# ML estimates

Crystal; Space group; System; Functional; Surface energy [J/m2]
Sr3IrZn3 intermetallic; No. 44; (100) surface; ML-DFT-r2SCAN; 0.63
Co6Sc5S2 (cobalt scandium sulfide); No. 166; (0001) surface; ML-DFT-r2SCAN; 0.95
GeS2Se2SiSn6; No. 65; (110) surface; ML-r²SCAN+rVV10; 0.42
InMg6Mn7Se7Te7; No. 146; (10-17) surface; ML-DFT-r2SCAN; 0.43